{"compound": "VRh/CdSe(0001) interface", "method": "ML-r2SCAN with HSE06 band edges", "remark": "this method failed a lab check", "n-SBH [eV]": -0.3}